Estimates, from a fitted model

For each compound: ML-estimated Debye temperature [K]; ML-estimated thermal conductivity [W/mK]
GaSn2Ta5: 281, 9.5
HfAs1.2Fe0.2Se0.5: 285, 1.74
Ba0.85Ir4As11.3Sb0.7: 305, 4.30
I4mm Zr3PtSr: 222, 11.3
Sr2Ti2Bi0.3Sb1.7OF2: 249, 1.43
ScTiAl: 451, 15.0
NiLa2BaO5: 333, 2.20
Cd4CaP12: 312, 2.02
Hf0.3Ti0.7Fe0.009PbO3: 298, 1.59
Zr3Al2V2Te6O32: 425, 2.68
Sn12Fe4Ce: 266, 5.00
P63/mmc CaMn: 260, 5.3
Pbcm La0.9Nd0.1Li0.4Te2: 194, 1.43
In0.1Ga0.9As: 326, 11.9
AlRb: 158, 8.0
Pb1.29Sb0.71Pd: 172, 13.7
Li0.4YTe1.6S0.4: 198, 2.81
Na0.58Ca0.42Cu3Ru4O12: 528, 6.0
NiSbGe: 320, 26.7
RuO4: 199, 3.62
Zr2Ni0.06Fe0.94: 256, 10.0
TaPdGa5: 268, 18.2
TlNi1.7Co0.3S2: 202, 9.1
SnCu2Nb: 239, 21.3